Machine-learning estimates, not calculations

ML-predicted HSE06 run on SiC, +2 state of mobile interstitial Ni, 4H finished: migration barrier = 2.32 eV